Estimates, from a fitted model

# ML-estimated optical refractive index; ML-estimated thermal conductivity κ [W/mK]; ML-estimated shear modulus G [GPa]; ML-estimated volume per atom [Å³/atom]
Na3Ti3Cu6B5F24 | 1.5, 1.2, 19, 12.37
Rb2H4SO6 | 1.5, 0.8, 9, 13.71
Al2Fe3MoO9 | 2.1, 2.9, 54, 10.91
Sr(HO)2 | 1.6, 8, 20, 11.96
Na5Zn0.09Fe2.91F14 | 1.4, 2.8, 24, 12.89
K2H2SeO5 | 1.5, 1.1, 11, 14.63
ZnSbH4I3 | 2.1, 1.4, 5.7, 26.0
Bi3Ga5O12 | 2.1, 4.0, 54, 12.90
Cr2Fe3SbO10 | 2.4, 5.9, 90, 10.40
lithium aluminum disulfide | 2.1, 10, 23, 19.69
thallium hexafluorogermanate | 1.6, 1.1, 9, 17.05
PbS2O4 | 1.9, 1.3, 16, 15.46
In6GeTe10 | 3.2, 0.71, 13, 34.3
CoBi2Br2O3 | 2.4, 1.3, 22, 19.15
Zn3Cr2O6 | 2.2, 4.3, 70, 10.43
BaSb2(H4O3)6 | 1.6, 1.3, 15, 9.00
GdNaCl4 | 1.7, 1.3, 11, 25.2
KNaWO4 | 1.6, 1.8, 18, 16.45
Ag3MgC2ClO6 | 1.8, 0.80, 17, 13.53
LaInSeO6 | 1.9, 4.2, 52, 13.53
LiBe2BO3F2 | 1.5, 4.6, 48, 9.59
Rb2Mg2(SeO4)3 | 1.6, 1.8, 25, 15.08
Ba2LiScB4Se10 | 2.4, 0.9, 15, 24.0
CuH8N2F4 (Pnma) | 1.5, 1.9, 14, 8.15
KGaGe2O6 | 1.7, 3.9, 46, 13.20
H5B2V3S13 | 2.5, 2.2, 10, 18.14
KEuO8Se2 (C2/c) | 1.7, 2.6, 22, 14.68
SrRu3Br11 | 2.3, 0.68, 8, 28.5
Cd3As4H12N2O16 | 1.7, 1.2, 15, 11.02
Mn2O6.93S0.07 | 2.3, 3.6, 10, 14.52
Ba7In2S6F8 | 2.0, 1.3, 27, 22.4
Al0.24Ga0.76N | 2.3, 35, 120, 11.22